Properties predicted by machine learning for materials that may not exist (not first-principles results)

ML-r2SCAN meta-GGA gives the (110) surface plane of Cd₄Si₃Ge₃O₁₆ in C2/m, #12 (from the bulk band edges) an ionization energy of 7.6 eV.

ML-r2SCAN+rVV10 gives the (210) surface of Sc7GaP8 in F-43m (from the bulk band edges) an ionization energy of 4.8 eV.

ML-HSE06 hybrid DFT gives the (12-32) surface of Tl2Hg(SeO3)2 in R-3m (from the bulk band edges) an ionization energy of 6.4 eV.

ML-HSE06 hybrid DFT predicts that the (110) surface of CrAsO4 in C2/m (from the bulk band edges) has an ionization energy of 7.8 eV.

ML-HSE06 hybrid DFT gives the (130) surface plane of MgHfSb₂O₈ in Cmmm, #65 (from the bulk band edges) an ionization energy of 8.5 eV.

ML-HSE06 hybrid DFT predicts that the (102) surface plane of chalcopyrite zinc germanium nitride (from the bulk band edges) has an ionization energy of 6.8 eV.

ML-r2SCAN+rVV10 gives the (0001) surface of TlDySe2 in R-3m (from the bulk band edges) (remark: 4f levels left out) an ionization energy of 3.7 eV.

ML-HSE06 hybrid DFT gives the (001) surface plane of NiCr₂F₁₂ in P1̄, #2 (from the bulk band edges) an ionization energy of 10.7 eV.

ML-r2SCAN+rVV10 predicts that the (121̄) surface plane of SrAl₂Cl₈ (strontium tetrachloroaluminate) in P2/c, #13 (from the bulk band edges) has an ionization energy of 8.4 eV.

ML-r2SCAN+U gives the (-111) surface of Mn(PO4)F in P-1 (from the bulk band edges) an ionization energy of 8.4 eV.

ML-HSE06 hybrid DFT gives the (102) surface of SrLa2ZnO5 in I4/mcm (from the bulk band edges) an ionization energy of 5.1 eV.

ML-HSE06 hybrid DFT predicts that the (010) surface plane of Gd₂Sn₂SiO₉ in C2/m, #12 (from the bulk band edges) has an ionization energy of 7.5 eV.